| crystal | symmetry | system | method | remark | transition level ε(1+/0) measured from the VBM [eV] |
|---|---|---|---|---|---|
| Ba1 Sb2 Th1 | I4₁/amd | Sbᵢ center | ML-r2SCAN+rVV10 with HSE06 band edges | further charges may be stable | 0.33 |
| chalcopyrite-type CuPN₂ | - | Li_Cu center | ML-r2SCAN with HSE06 band edges | further charges may be stable | 0.13 |